Estimated by a model fitted to DFT

ML-predicted r²SCAN+rVV10 run on P42/mnm SnO2(100) on Fm-3m Ba2MgWO6(110) finished: work of interfacial separation = 1.45 J m-2
ML-predicted r²SCAN+rVV10 run on R-3c GaBO3(10-14) on P2/c InTaO4(010) finished: work of interfacial separation = 0.87 J m-2
ML-predicted r²SCAN+rVV10 run on fcc Rh(100) on top of α-Ti3AlC2(0001) finished: work of interfacial separation = 6.29 J m-2
ML-predicted r²SCAN+rVV10 run on Fm-3m Al(100) on I-42m Ag2ZnSnS4(110) (remark: this method failed a lab check: work of separation) finished: work of interfacial separation = 1.25 J m-2
ML-predicted r²SCAN+rVV10 run on R-3c NaNO3(10-11) on Fm-3m ZrO2(110) finished: work of interfacial separation = 0.74 J m-2
ML-predicted r²SCAN+rVV10 run on Pm-3m HoTl(111) on Im-3m Nb(110) finished: work of interfacial separation = 2.75 J m-2
ML-predicted r²SCAN+rVV10 run on tetragonal Cr5B3(101) on top of tetragonal TiH2(101) finished: work of interfacial separation = 3.93 J m-2
ML-predicted r²SCAN+rVV10 run on rhombohedral MgPdF6(0001) on top of orthorhombic FeSe2(001) finished: work of interfacial separation = 1.48 J m-2
ML-predicted r²SCAN+rVV10 run on I4/mmm TiAl3(101) on P63/mmc BN(0001) (remark: this method failed a lab check: work of separation) finished: work of interfacial separation = 0.5 J m-2
ML-predicted r²SCAN+rVV10 run on cubic TaC(100) on top of trigonal SiTe2(10-10) finished: work of interfacial separation = 0.78 J m-2
ML-predicted r²SCAN+rVV10 run on C2/m CuAl(001) on P42/mnm CoGa3(100) finished: work of interfacial separation = 2.7 J m-2
ML-predicted r²SCAN+rVV10 run on rhombohedral RbSmS2(10-14) on top of rhombohedral NiCl2(0001) finished: work of interfacial separation = 0.28 J m-2
ML-predicted r²SCAN+rVV10 run on R-3 La4Ti3O12(10-14) on Fm-3m BaO(100) finished: work of interfacial separation = 0.83 J m-2
ML-predicted r²SCAN+rVV10 run on C15 YNi2(110) on top of hexagonal LaSeF(0001) (remark: this method failed a lab check: work of separation) finished: work of interfacial separation = 1.88 J m-2
ML-predicted r²SCAN+rVV10 run on P6222 TaGe2(0001) on P4/mmm FePt(001) finished: work of interfacial separation = 4.52 J m-2
ML-predicted r²SCAN+rVV10 run on orthorhombic W2C(010) on top of orthorhombic YSi(111) finished: work of interfacial separation = 3.52 J m-2